Estimated by a model fitted to DFT

The 1NN complex of P substituting for Hf with a single Hf vacancy in monoclinic HfO2 in P21/c was studied in estimated HSE06 (remark: shallow levels aren't counted), where its distance of the -3/-5 level below the conduction band equals 0.73 eV.